Estimated by a model fitted to DFT

Calculations on Cd migration by the vacancy mechanism in Ga2O3 (C2/m) (β-phase, on Ga's site, paired with a vacancy of Ga, charge -4) with ML-HSE06 yield a migration barrier of 2.11 eV.
Calculations on O migration by the interstitial mechanism in SiC (P63mc) (4H, charge +2) with estimated r2SCAN yield a migration barrier of 2.9 eV.
With ML-HSE06, we obtain for Cu migration by the vacancy mechanism in CaF2 (Fm-3m) (fluorite-type, on Ca's site, paired with a vacancy of Ca, charge -3) a migration barrier of 1.58 eV.